Properties predicted by machine learning for possibly hypothetical materials (not calculations):

When a-Ba19Te18.3Zr2.4O60.3 is calculated with ML-r2SCAN+rVV10 (remark: a learned potential made the glass), the Young's modulus of elasticity is 33.9 GPa.

When a VIr3 contact to AlSb(001) is calculated with ML-DFT (r2SCAN), the specific interface energy γ_i is 0.54 J m-2.

When AgAl7Ta24Sm8Tb2O3 (P-1, triclinic) is calculated with ML-DFT (r2SCAN), the bulk modulus B_0 is 124 GPa.

When the (10-11) facet of YLiSe2 (R-3m, rhombohedral) (from the bulk band edges) is calculated with ML-DFT (r2SCAN), the E_vac − E_VBM is 5.41 eV.

We ran ML-DFT (r2SCAN) on ScYCa2Se4 (P2/m, monoclinic) and found that its predicted band gap is 0.00 eV.

We ran ML-r2SCAN with HSE06 band edges on a C_Sb center in Ga2MgGeSb4 (I-42m, tetragonal) (remark: further charges may be stable) and found that its trap level E_t − E_v (0/1-) is 0.01 eV.

When a-Ta27.11B1.17La0.87O70.85 is calculated with ML-r2SCAN+rVV10 (remark: a learned potential made the glass), the formation energy is -3.03 eV per atom.

We ran an ML model of a dielectric-dependent hybrid with spin–orbit coupling on the Sr0.5Pb0.5HfO3/La0.5Bi0.5InO3 interface, strained to BaSnO3 (001) (remark: this method failed a lab check) and found that its E_c(La0.5Bi0.5InO3) - E_c(Sr0.5Pb0.5HfO3) is -0.34 eV.

We ran ML-r2SCAN and r2SCAN+rVV10 on UCuRbTe3 (Cmcm, orthorhombic) and found that its high-frequency dielectric constant ε_∞ is 7.77.

We ran ML-hybrid DFT (HSE06) on ScInGa2O6 (Cc) and found that its predicted band gap is 4.12 eV.

When Y5Mg6Ga6Pd25 (P6mm) is calculated with ML-DFT (r2SCAN), the predicted band gap is 0.00 eV.

We ran ML-hybrid DFT (HSE06) on Ga6Sm3As6O22 (P-1, triclinic) (remark: 4f levels left out) and found that its predicted band gap is 2.78 eV.

We ran ML-hybrid DFT (HSE06) on Ni2SnBr6 (P-31c) and found that its predicted band gap is 2.60 eV.

When a TaS2(0001) contact on YCuO2(10-10) is calculated with ML-r2SCAN+rVV10 with HSE06 band edges (remark: this method failed a lab check), the E_c − E_F at the interface is 3.04 eV.

We ran ML-r2SCAN+rVV10 on tetragonal GeO2(101) covered by NdTe(100) (remark: this method failed a lab check) and found that its work of separation per unit area is 1.99 J m-2.

We ran ML-r2SCAN+rVV10 on amorphous silver-tellurium-sulfur (5 at.% Ag, 62 at.% Te and 33 at.% S) (remark: a learned potential made the glass) and found that its density is 5.07 g/cm3.